Task: estimate the ML-r2SCAN+rVV10 result for a-Si-Te-Sn (36 at.% Te and 16 at.% Sn, balance Si) (remark: a learned potential made the glass).
Answer: Young's modulus (Y) 39.1 GPa

Q: What does ML-r2SCAN give for the (105) surface of PrOs2 (I41/amd)?
A: The E_vac − EF is 3.29 eV.

Q: What does ML-r2SCAN+rVV10, with HSE06's ε∞ give for GeLi6Te (I4_1/amd)?
A: The static k value is 17.3.

Q: What does ML-r2SCAN+rVV10 give for CuAl2 (101) deposited on YIr2 (111) (remark: this method failed a lab check)?
A: The W_sep is 3.90 J/m².

Q: What does ML-r2SCAN give for a-(La0.45Ga0.38Al0.17)2O3 (remark: a learned potential made the glass)?
A: The E_form is -3.05 eV/atom.

Task: estimate the ML-r2SCAN result for the a-ZrO2/La interface (remark: a learned potential made the glass; this method failed a lab check).
Answer: effective workfunction Φ_eff 3.60 eV

Q: What does ML-r2SCAN with HSE06's shift give for amorphous silicon zinc tungsten oxide (Si0.4Zn0.35W0.25O1.9) (remark: a learned potential made the glass; this method failed a lab check)?
A: The estimated optical band gap Eg from the Tauc plot is 4.51 eV.

Q: What does ML-r2SCAN give for RuAl on CdTe(001)?
A: The interfacial energy σ is 1.02 J/m².

Task: estimate the ML-r2SCAN+rVV10 result for amorphous Si61Ge17B11Zr11 oxynitride with 43% N (remark: a learned potential made the glass).
Answer: E_form -1.93 eV/atom

Q: What does ML-r2SCAN+rVV10 give for Ga2O6SiSr(20-1) (C2/c)?
A: The ionisation energy is 6.54 eV.

Q: What does ML-r2SCAN+rVV10 give for SnO (001) deposited on perovskite CaSnO3 (100) (remark: this method failed a lab check)?
A: The W_sep is 0.58 J/m².

Task: estimate the ML-r2SCAN result for a-SiO2/a-HfO2 (oxide layer: 75% Th + 25% Y) (remark: a learned potential made the glass; this method failed a lab check; the HfO2 is largely crystalline).
Answer: ΔVth -0.381 V

Task: estimate the ML-DD-RSH-CAM with spin-orbit coupling result for Ga2O5Si (C2/c).
Answer: estimated band gap 7.17 eV

Task: estimate the ML-r2SCAN+rVV10 result for AuZn (110) deposited on Ho2O3 (110) (remark: this method failed a lab check).
Answer: W_sep 1.29 J/m²

Q: What does ML-r2SCAN+rVV10 give for Al2Ra3S6 (C2/c)?
A: The estimated band gap is 3.53 eV.

Q: What does ML-r2SCAN+U and HSE06 give for Ca2Li3O6P (C2/m)?
A: The static k value is 13.0.

Q: What does ML-r2SCAN+rVV10 give for Y2IrAl (R3m)?
A: The estimated band gap is 0.00 eV.

Task: estimate the ML-r2SCAN with HSE06 band edges result for a F-for-O substitution in In28Ir4MnO32V3 (P1) (growth conditions giving the lowest defect formation energy) (remark: further charges may be stable).
Answer: formation energy (EF = Eg/2) -0.03 eV

Task: estimate the ML-r2SCAN+rVV10 with HSE06 band edges result for Bi(0001) on NaTaO3(001) (orthorhombic perovskite structure).
Answer: barrier height ΦBn 0.42 eV

Q: What does ML-r2SCAN give for Ba2P4Pd5(001) (Fmmm)?
A: The E_vac − EF is 2.20 eV.

Task: estimate the ML-HSE06 result for Bi2PdSr3(203) (Pnma) (from the bulk band edges).
Answer: ionisation energy 3.19 eV

Q: What does ML-r2SCAN+rVV10 give for C2N6Sc5Zn5 (P4/mmm)?
A: The formation energy is -1.01 eV/atom.

Q: What does ML-r2SCAN+rVV10 give for Ca2GeSb2(22-1) (P2_1/c)?
A: The ionisation energy is 3.97 eV.

Q: What does ML-r2SCAN give for FrO5Rb5Zn2(010) (Cm)?
A: The γ_surf is 0.35 J/m².